Estimated by a model fitted to DFT

orthorhombic RuB2 (110)/tetragonal BaNb7O9 (001) stack / estimated r2SCAN+rVV10 / interface separation energy 1.4 J/m²
P4/mbm Nb3Si2(100) on P63/mmc Tc(10-10) / estimated r2SCAN+rVV10 / interface separation energy 4.6 J/m²